Surrogate-model predictions

Compound	Symmetry	System	Method	Result
4H-SiC	-	Pd-on-Si substitution paired with a Ge-on-Si substitution	surrogate HSE06	binding energy of the complex (Ge<sub>Si</sub>[0] + Pd<sub>Si</sub>[+] → (Ge<sub>Si</sub>–Pd<sub>Si</sub>)[+], positive means attraction) -0.07 eV
HfZrO4	Pc	Na on Hf's site next to W on Hf's site, an ordered alloy	surrogate HSE06	binding energy of the complex (Na<sub>Hf</sub>[3−] + W<sub>Hf</sub>[−] → (Na<sub>Hf</sub>–W<sub>Hf</sub>)[4−], positive means attraction) -0.31 eV
rhombohedral LaAlO3	R-3c	Ag on Al's site next to a vacancy of Al	surrogate HSE06	binding energy of the complex (Ag<sub>Al</sub>[2−] + V<sub>Al</sub>[3−] → (Ag<sub>Al</sub>–V<sub>Al</sub>)[5−], positive means attraction) -0.76 eV
β-Si3N4	P63/m	Hf on Si's site next to Sb on Si's site	surrogate HSE06	binding energy of the complex (Hf<sub>Si</sub>[2−] + Sb<sub>Si</sub>[−] → (Hf<sub>Si</sub>–Sb<sub>Si</sub>)[3−], positive means attraction) 0.19 eV
baddeleyite-type HfO<sub>2</sub>	-	Ta-on-Hf substitution paired with a P-on-Hf substitution	ML-estimated HSE06	binding energy of the complex (P<sub>Hf</sub>[+] + Ta<sub>Hf</sub>[+] → (P<sub>Hf</sub>–Ta<sub>Hf</sub>)[2+], positive means attraction) 0.19 eV
zinc-blende GaAs	F-43m	Ag on Ga's site next to N on As's site	ML-predicted HSE06	binding energy of the complex (neutral pair from neutral constituents, positive means attraction) 0.47 eV
Si2N2O	Cmc21	Y on Si's site next to interstitial Ni	ML-estimated HSE06	binding energy of the complex (Y<sub>Si</sub>[−] + Ni<sub>i</sub>[0] → (Y<sub>Si</sub>–Ni<sub>i</sub>)[−], positive means attraction) 0.45 eV
Ge	-	C at an interstitial site paired with substitutional Ga	surrogate HSE06	binding energy of the complex (Ga<sub>Ge</sub>[−] + C<sub>i</sub>[+] → (Ga<sub>Ge</sub>–C<sub>i</sub>)[0], positive means attraction) 0.71 eV
α-quartz SiO2	P3221	C on Si's site next to Re on Si's site	ML-estimated HSE06	binding energy of the complex (C<sub>Si</sub>[0] + Re<sub>Si</sub>[−] + e⁻ → (C<sub>Si</sub>–Re<sub>Si</sub>)[2−], positive means attraction) 1.68 eV
monoclinic InGaZnO<sub>4</sub>	P2/m	Ti-on-Zn substitution paired with a Ti-on-Ga substitution, alloy in an ordered configuration	estimated HSE06	binding energy of the complex (E<sub>F</sub> at the VBM, positive means attraction) -0.49 eV
wurtzite GaN	P63mc	Y on Ga's site next to interstitial Mn	ML-HSE06	binding energy of the complex (Y<sub>Ga</sub>[0] + Mn<sub>i</sub>[0] → (Y<sub>Ga</sub>–Mn<sub>i</sub>)[0], positive means attraction) 0.25 eV
zinc-blende GaSb	F-43m	Cl on Sb's site next to Fe on Ga's site	estimated HSE06	binding energy of the complex (Cl<sub>Sb</sub>[2+] + Fe<sub>Ga</sub>[−] → (Cl<sub>Sb</sub>–Fe<sub>Ga</sub>)[+], positive means attraction) 0.92 eV